Sb6RhS5 (C2/m) | ML-r²SCAN | 700–1350 nm absorption cross section per volume of a sphere in water in the small-particle limit 3.63 μm²/μm³
La2Ni3PdSi4 (P-4m2) | ML-r²SCAN | 700–1350 nm absorption cross section per volume of a sphere in water in the small-particle limit 7.64 μm²/μm³
Ti2Zn3FeAs4Rh8 (I-4) | ML-r²SCAN | 700–1350 nm absorption cross section per volume of a sphere in water in the small-particle limit 3.79 μm²/μm³
AuIn2Se4 (P-42m) | ML-r²SCAN+rVV10 | 700–1350 nm absorption cross section per volume of a sphere in water in the small-particle limit 10.8 μm²/μm³
Tb2CoSn4 (Amm2) | ML-r²SCAN | 700–1350 nm absorption cross section per volume of a sphere in water in the small-particle limit 5.09 μm²/μm³
LaYRuCu (Amm2) | ML-r²SCAN | 700–1350 nm absorption cross section per volume of a sphere in water in the small-particle limit 4.48 μm²/μm³
Ba4CuAu (P21/c) | ML-r²SCAN | 700–1350 nm absorption cross section per volume of a sphere in water in the small-particle limit 7.53 μm²/μm³
Ba6Mg2Ge (Fmmm) | ML-r²SCAN+rVV10 | 700–1350 nm absorption cross section per volume of a sphere in water in the small-particle limit 8.9 μm²/μm³